A fitted model's guesses for known or invented materials (not simulated directly).

Calculations on Ba3ZnIrO6 (R-3c) with ML-HSE06 yield an estimated direct band gap of 1.42 eV.